Estimated by a model fitted to DFT

[estimated DFT-HSE06] beta-Ga2O3 (space group C2/m, monoclinic), Ge–W defect pair (Ge_Ga–W_Ga): binding energy (positive if they attract) (Ge_Ga(+1) + W_Ga(+3) → Ge_Ga–W_Ga(+4)) = -1 eV